Predictions of a model fitted to DFT for known or invented materials (not calculations).

[ML-r²SCAN] La7Ru4C9 (P3m1): shear modulus = 39.1 GPa